| Compound | Method | Remark | Dens. [g/cc] |
|---|---|---|---|
| Co58Fe7B26P9 amorphous alloy | ML-DFT-r2SCAN | a learned potential made the glass | 7.7 |
| amorphous Ti63Zr37 | ML-DFT-r2SCAN | a learned potential made the glass | 5.4 |
| a-Ga8As14Te78 | ML-r2SCAN+rVV10 | a learned potential made the glass | 5.5 |
| amorphous Fe76Ta16Hf8 | ML-DFT-r2SCAN | a learned potential made the glass | 10.5 |